compound	symmetry	system	method	remark	result
InFe3Lu2	R-3m	(10-17)-oriented surface	ML-r²SCAN	-	work function 3.6 eV
ZnDyAsO	P4/nmm	-	ML-PBE0	-	electronic permittivity 8
diamond(100)/Nb3Ga interface	-	-	ML-r²SCAN	-	interface energy 3.5 J/m²
Pt	Fm-3m	dilute Ag solute	ML-r²SCAN	-	heat of solution from its element 0.1 eV
MoCoRa2O6	Fm-3m	-	ML-r²SCAN+U	-	hole mass 5 m_e
junction between Cd0.4375Zn0.5625Se and Ga0.6875In0.3125P, (110) orientation, at the in-plane lattice constant of GaAs	-	-	ML-HSE06 with spin–orbit coupling	this method failed a lab check	hole barrier from the first layer into the second -0.3 eV
tetragonal AlInAs2(100) [zincblende (110)] on orthorhombic SrZnO2(001)	-	-	ML-r²SCAN+rVV10	this method failed a lab check	work of separation 1.6 J/m²
hexagonal Ta3AlC2(0001) on fcc Ni(110), fit 2	-	-	ML-r²SCAN+rVV10	this method failed a lab check	work of separation 5.0 J/m²
Sn2HfCa3O9	P-3m1	-	ML-r²SCAN	-	shear modulus 92 GPa
K2Rb4GeSe12	Immm	-	ML-r²SCAN+rVV10	-	electron effective mass 0.9 m_e
perovskite YCrO3(110) on a rhombohedral GeTe(11-20) substrate, fit 2	-	-	ML-r²SCAN+rVV10 with HSE06 band edges	-	valence offset (film less substrate) -2.5 eV
SnNi4Au3La2	P-4m2	-	ML-r²SCAN	-	plasma frequency 3.6 eV
B2Te3	R-3c	-	ML-r²SCAN+rVV10	-	formation energy 0.3 eV/atom
Fe2Se3O9	P63/m	at 300 K	ML-r²SCAN+U	-	isotopically pure lattice thermal conductivity 2.8 W/(m K)
amorphous W36N44Ti20	-	-	ML-r²SCAN	a learned potential made the glass	formation energy -0.6 eV/atom
amorphous Si60Ti40 oxynitride with 40% N	-	-	ML-r²SCAN	a learned potential made the glass	formation energy -2.1 eV/atom
Au2YLu2Se5	P3m1	-	ML-HSEsol	without LO-TO splitting	highest zone-center phonon 227 cm-1
C8H24Cl4N2Pd	P42/mnm	-	ML-r²SCAN+rVV10	-	shear modulus 6 GPa
Cu3ZnF8	Cm	-	ML-PBEsol+U	without LO-TO splitting	highest zone-center phonon 566 cm-1
S5H11PN2F4	P-1	-	ML-r²SCAN+rVV10	-	shear modulus 6 GPa
BaSnO3	Pm-3m	In on Sn's site	ML-HSE06	further charges may be stable	transition level above valence band (+1/0) 0.3 eV
CeSrS3	Pnma	(010)-oriented surface, from the bulk band edges	ML-r²SCAN+rVV10	-	ionization potential 5.0 eV
Zr5Ge4	Pnma	(111) surface	ML-r²SCAN	-	work function 3.9 eV
CrV3Al6MgSe15O3	I-4	-	ML-r²SCAN	without LO-TO splitting	highest zone-center phonon 636 cm-1
Zr3TiN2	P-3m1	(0001)-oriented surface	ML-r²SCAN	-	work function 4.4 eV
ScGa3O6	Ia-3	Hf on Sc's site	ML-DD-RSH-CAM	further charges may be stable	transition level above valence band (+1/0) 5.9 eV
BaAl2O7B2	R32	germanium substitutional on boron	ML-DD-RSH-CAM	further charges may be stable	transition level above valence band (+1/0) 5.1 eV
OsLi2F7	Pnna	-	ML-r²SCAN	-	formation energy -2.5 eV/atom
PtSi3/a-Al2O3, with 4.5 interfacial O atoms per nm²	-	-	ML-r²SCAN	a learned potential made the glass	unrelaxed work of separation 2.6 J/m²
non-crystalline Ta0.48Zr0.38Nb0.14O2.31	-	-	ML-r²SCAN+rVV10	a learned potential made the glass	density 6.5 g/cm³
NH4SbO2	P21/c	-	ML-r²SCAN	-	static dielectric constant 10
Ag3Pd on amorphous HfSiO4	-	-	ML-r²SCAN	a learned potential made the glass; this method failed a lab check	effective work function 4.4 eV